Properties predicted by machine learning for materials that may not exist (not calculations):

Formula & Functional & Specific mass [g cm⁻³] \\
\hline
Sr-La-Si-Ta-O glass (cation ratio Sr:La:Si:Ta = 46:33:11:10) & an ML model of a learned potential & 5.21 \\
Si-Al-La-O glass (cation ratio Si:Al:La = 53:36:11) & an ML model of a learned potential & 2.90 \\
amorphous Si8Ge4Se88 & an ML model of a learned potential & 3.82 \\
Y-Si-Sr-Ti-O glass (cation ratio Y:Si:Sr:Ti = 39:30:24:7) & an ML model of a learned potential & 4.15 \\